# Output of a DFT surrogate for real and hypothetical materials

- AgPd2Ca [No. 225]: ML-DFT-r2SCAN 633 nm reflectance 56.6 %
- CoFe2MnB2 [No. 42]: ML-DFT-r2SCAN 650 nm reflectance 56.0 %
- SnTaAs3O12 [No. 161]: ML-DFT-HSE06 sub-bandgap reflectance 0.0681
- ordered Ba0.25Ca0.75AgSeF [No. 115]: ML-DFT-r2SCAN F_vib(1000 K) -441 meV atom⁻¹
- Al4InAg3La2 [No. 115]: ML-DFT-r2SCAN mean sound speed 2.86 km s⁻¹
- GaCo3Sc2 [No. 194]: ML-DFT-r2SCAN average phonon frequency 182 cm⁻¹
- Sn8In2Zn [No. 123]: ML-DFT-r2SCAN 550 nm reflectance 85.4 %
- C24H22CuN4O4 [P-1]: ML-r2SCAN+rVV10 m*_DOS,h 10.0 mₑ
- Fe7Ta [No. 187]: ML-DFT-r2SCAN current spin polarisation P 29 %
- GdKS2 (010) [No. 36]: ML-r2SCAN+rVV10 filled surface-state level above Ev 0.168 eV
- Rh17Ca2 [No. 166]: ML-DFT-r2SCAN optical absorption per unit volume of a small spherical particle in water between 700 and 1350 nm 2.38 μm²/μm³
- InAu4Si [No. 12]: ML-DFT-r2SCAN interband part of Im ε(ω) at a photon energy of 1.5 eV 31.9